Machine-learning estimates, not calculations

formula & symmetry & case & functional & migration barrier [eV] \\
\hline
ZrO2 & P21/c & Ag migration by the interstitial mechanism, monoclinic, charge 0 & ML-DFT (r2SCAN) & 2.02 \\